Every entry in this file is a machine-learned estimate of what the listed functional would return, not a calculated or measured result. Some random noise has been added.

Note that the ML-estimated r2SCAN segregation energy (dopant energy at the best interface site minus that inside the semiconductor) for bismuth occupying one Ge site at the interface of Hf5Si3 on Ge(110) (remark: an idealized interface) is -1.5 eV.
Using ML-estimated r2SCAN, we find that the segregation energy for bismuth substituting for Si at the Si(110) face beneath a layer of Ir (remark: an idealized interface) is -0.89 eV.
For the complex binding energy (neutral pair from neutral constituents, positive if bound) of interstitial Ni next to interstitial S in diamond-cubic Ge (Fd-3m), ML-estimated HSE06 yields 1.44 eV.
When an extra fluorine atom between lattice sites placed at the amorphous Al0.7Ca0.3O1.35-on-SiGe3(001) interface (remark: an idealized interface; a learned potential made the glass) is treated with ML-estimated r2SCAN, the bulk-to-interface segregation energy is about -2.4 eV.
Based on ML-estimated r2SCAN+rVV10, the work of separation for the Au(111)/AlF3(11-20) interface after the addition of silicon at a coverage of 2/3 ML (remark: this method failed a lab check: a work of adhesion's change between two substrates) is estimated at 0.22 J/m².
The ML-estimated HSE06 prediction for the E$_{bind}$ (positive if bound) for neutral pair from neutral constituents of a pair made of a copper-site vacancy and a tantalum-on-copper substitution in cuprite Cu$_{2}$O is 1.8 eV.
ML-estimated HSE06 predicts the stepwise interstitial binding energy for the defect in diamond-cubic Ge made by adding the Mn_i defect to a single P3V defect (remark: all defects neutral) to be 3.7 eV.
